ML-r²SCAN+rVV10 predicts that Ga2Te3 in R3 has a hole effective mass of 0.68 m0.
ML-r²SCAN+rVV10 gives C15H11FO in Fddd a hole effective mass of 6.8 m0.
ML-r²SCAN predicts that Ca2PtHfO6 in C2/m has a hole effective mass of 2.29 m0.
ML-r²SCAN+rVV10 predicts that RbZnO in Immm has a hole effective mass of 1.12 m0.
ML-r²SCAN gives K2Li2CeO4 in C2/m a hole effective mass of 5.4 m0.
ML-r²SCAN+rVV10 predicts that CsHgScCl6 in P312 has a hole effective mass of 9.7 m0.
ML-r²SCAN gives ordered Ba1.5Ca1.5Au2Cl2F10 in P4mm a hole effective mass of 5.7 m0.
ML-r²SCAN+rVV10 predicts that K2PuS3 in C2/m has a hole effective mass of 3.7 m0.
ML-r²SCAN+rVV10 gives Pb3Bi2O6 in R-3m a hole effective mass of 1.76 m0.
ML-r²SCAN+U+rVV10 gives NaPuTe6WBrCl10 in P1 a hole effective mass of 4.6 m0.
ML-r²SCAN+U gives ZnNi3F8 in R-3 a hole effective mass of 9.4 m0.
ML-r²SCAN gives SmBr2F in R3m a hole effective mass of 1.54 m0.
ML-r²SCAN+U predicts that NaLi2Fe6O9 in Fmm2 has a hole effective mass of 11.1 m0.
ML-r²SCAN+rVV10 predicts that ferroelectric SnPS3 has a hole effective mass of 1.22 m0.
ML-r²SCAN+rVV10 gives Tl4CeS4 in C2/m a hole effective mass of 1.10 m0.
ML-r²SCAN+rVV10 gives Si2O3Se in C2 a hole effective mass of 2.46 m0.
ML-r²SCAN+U predicts that Cs2RbMn2Cl7 in R-3 has a hole effective mass of 12.3 m0.
ML-r²SCAN+rVV10 predicts that C11H20Sc2O2 in Pc has a hole effective mass of 8.7 m0.
ML-r²SCAN+U predicts that SrMnF4 in R-3 has a hole effective mass of 17.3 m0.
ML-r²SCAN+rVV10 gives Tl9LaTe6 in I4/m a hole effective mass of 0.322 m0.
ML-r²SCAN gives FeGe2S5 in C2/c a hole effective mass of 7.1 m0.
ML-r²SCAN+rVV10 gives Li2PbI4 in C2/m a hole effective mass of 0.85 m0.
ML-r²SCAN predicts that SrLiMgAgAsP in P21/c has a hole effective mass of 0.43 m0.
ML-r²SCAN gives KHSO4 in P21/c a hole effective mass of 22.6 m0.